Machine-learning estimates, not calculations

Crystal & Theory & Remark & Result \\
\hline
cubic AlAs(110) covered by orthorhombic Au2O3(110) & ML-predicted r2SCAN+rVV10 & - & work of separation (WoS) 3.72 J m⁻² \\
β-Co(110) covered by tetragonal Zr2Ni(211) & ML-predicted r2SCAN+rVV10 & - & work of separation (WoS) 4.27 J m⁻² \\
monoclinic ZrO2(110) covered by cubic TaC(100) & ML-predicted r2SCAN+rVV10 & this method failed a lab check: work of separation & work of separation (WoS) 1.29 J m⁻² \\
Nb(110)/α-silicon nitride-type Si3N4(0001) & ML-predicted r2SCAN+rVV10 & this method failed its lab check & interfacial cleavage energy 2.99 J m⁻² \\
Zr(0001)/AlN(10−10) & ML-predicted r2SCAN+rVV10 & this method failed its lab check & interfacial cleavage energy 2.88 J m⁻² \\
Fm-3m ErAs(100) on Pnma CaZrO3(010) & ML-predicted r2SCAN+rVV10 & this method failed a lab check: work of separation & work of separation (WoS) 1.76 J m⁻² \\
Al(001) on Y-ended YB2(11−21) (aluminium diboride structure) & ML-predicted r2SCAN+rVV10 & this method has passed no lab check, and failed one on pairs that react & interfacial cleavage energy 2 J m⁻² \\
TiAl(101) on Mo2C(110) (ζ-Fe2N structure) & ML-predicted r2SCAN+rVV10 & this method has passed no lab check, and failed one on pairs that react & interfacial cleavage energy 3.87 J m⁻² \\